Predictions of a model fitted to DFT for materials that may not exist (not simulated directly).

trigonal Ta10V5Ga6Ge6Mo5 [P3m1, #156], (11-20)-oriented surface / ML-DFT (r2SCAN) / adsorption energy of O by r2SCAN -2.61 eV
Mn3WSe6 [R-3], (21-31) surface / ML-RPBE / adsorption energy of N2 by RPBE 0.97 eV